# Output of a DFT surrogate for real and hypothetical materials (not simulated directly)

According to ML-r²SCAN, Ba2Ca3La3 (space group P-3) has an estimated band gap of 0.00 eV. At the ML-r2SCAN+rVV10 level, melt-quenched amorphous Bi19.8Pb13.6Ge7.8O58.8 (remark: a learned potential made the glass) shows a Young's modulus of 36.3 GPa. At the ML-r²SCAN level, tetragonal SrNpTiNb2N7 (space group P-42_1m) shows a bulk modulus of 163 GPa. According to ML-r2SCAN+U, FeTi3TaO10 (space group C2/c) (remark: without LO-TO splitting) has a highest zone-center phonon of 839 cm⁻¹. According to ML-r²SCAN, the amorphous SiO2/HfO2 interface modified by an oxide layer of 75 at.% Ti and 25 at.% Ca on a cation basis (remark: a learned potential made the glass; this method failed a lab check; the HfO2 is largely crystalline) has a threshold shift of -0.266 V. At the ML-r2SCAN+rVV10 level, melt-quenched amorphous La12B11.7Ta11.7O64.7 (remark: a learned potential made the glass) shows a formation energy of -3.18 eV/atom. At the ML-HSE06 level, monoclinic K9V4Ag3Se16 (space group C2/m) shows an estimated band gap of 1.65 eV. At the ML-r2SCAN+rVV10 with HSE06 band edges level, the VN(100)–monolayer MoSi2N4 interface (remark: this method failed a lab check) shows an electron barrier of 0.17 eV. According to ML-r2SCAN with HSE06 band edges, a cobalt-on-titanium substitution in tetragonal PTO (space group P4mm) (remark: further charges may be stable) has a transition level above valence band (+1/0) of 0.16 eV. At the ML-r2SCAN+rVV10 level, amorphous Mo91Ba9 oxide (remark: a learned potential made the glass) shows a Young's modulus of 39.0 GPa. According to ML-r²SCAN, the HfO2–PdCd interface (remark: a learned potential made the glass) has a unrelaxed work of separation of 0.85 J/m². According to ML-r2SCAN with HSE06 band edges, the copper interstitial in triclinic Ca2(Se2O5)(SeO3) (space group P-1) (Δμ at the growth limit of lowest defect ΔHf) (remark: further charges may be stable) has a formation energy with Fermi level in mid gap of 1.63 eV.